Predictions of a model fitted to DFT for known or invented materials (not calculations)

ML-r²SCAN gives La6Zn33Co2Ge12Se9 [P-4m2] a transverse elastic wave velocity v_t of 2.49 km/s.
ML-r²SCAN+rVV10 gives Ge1 Se3 V1 [P21/m] a transverse elastic wave velocity v_t of 1.99 km/s.
ML-r²SCAN gives Ag11 Al3 Ca2 Zr2 [R-3m] a transverse elastic wave velocity v_t of 2.18 km/s.
ML-r²SCAN gives Cu4 Ni1 [Cmmm] a transverse elastic wave velocity v_t of 2.61 km/s.
ML-r²SCAN predicts that Ni10 Te4 Ti1 V1 [P42/mmc] has a transverse elastic wave velocity v_t of 2.18 km/s.
ML-r²SCAN+rVV10 gives anti-Th3P4-type Nd4Sb3 a transverse elastic wave velocity v_t of 2.10 km/s.
ML-r²SCAN predicts that Al1 Re1 Zn5 [Immm] has a transverse elastic wave velocity v_t of 2.75 km/s.
ML-r²SCAN gives B1 O5 Sc1 Si1 [P31] a transverse elastic wave velocity v_t of 5.05 km/s.
ML-r²SCAN predicts that Al3 C3 Cr1 Ti1 W4 [C2/c] has a transverse elastic wave velocity v_t of 3.56 km/s.
ML-r²SCAN predicts that Ge2 Ir2 Y1 [I4/mmm] has a transverse elastic wave velocity v_t of 2.68 km/s.
ML-r²SCAN gives Co3 Hf2 Ta1 [Pm] a transverse elastic wave velocity v_t of 2.26 km/s.
ML-r²SCAN+rVV10 predicts that C9H13NO10 [P-1] has a transverse elastic wave velocity v_t of 2.29 km/s.
ML-r²SCAN gives Ca2NiPt3Ga4 [P-4m2] a transverse elastic wave velocity v_t of 1.54 km/s.
ML-r²SCAN gives Ge4 Se3 V3 [Amm2] a transverse elastic wave velocity v_t of 3.11 km/s.
ML-r²SCAN predicts that Co1 P1 [P63/mmc] has a transverse elastic wave velocity v_t of 4.30 km/s.
ML-r²SCAN+rVV10 predicts that As2 La1 Sr1 [P-62m] has a transverse elastic wave velocity v_t of 2.46 km/s.